Estimated by a model fitted to DFT

film of tetragonal Mn₂Au(001) on rhombohedral TiNb₃O₆(101̄1) by ML-predicted r²SCAN+rVV10 (remark: this method failed a lab check: work of separation) -> work of separation 1.7 J/m²
Pm-3m Pd3Sn(111) on P63/mmc Ti(10-11) by ML-predicted r²SCAN+rVV10 -> work of separation 4 J/m²
P63/mmc Ti(0001) on I-42d AgAlTe2(110) by ML-predicted r²SCAN+rVV10 (remark: this method failed a lab check: work of separation) -> work of separation 2.2 J/m²
W(110)/β-NaFeO2-type MgSiN₂(100) interface by ML-predicted r²SCAN+rVV10 (remark: this method failed its lab check) -> work of separation 2.6 J/m²
film of orthorhombic YSi(001) on orthorhombic LaGaO₃(100) by ML-predicted r²SCAN+rVV10 (remark: this method failed a lab check: work of separation) -> work of separation 1.5 J/m²
film of hexagonal YCu₅(0001) on hexagonal WC(112̄0) by ML-predicted r²SCAN+rVV10 -> work of separation 3.9 J/m²
film of cubic TiC(100) on orthorhombic Cu₃Ge(001) by ML-predicted r²SCAN+rVV10 -> work of separation 2.1 J/m²
film of hexagonal PdTe(101̄0) on tetragonal KInTe₂(110) by ML-predicted r²SCAN+rVV10 (remark: this method failed a lab check: work of separation) -> work of separation 0.6 J/m²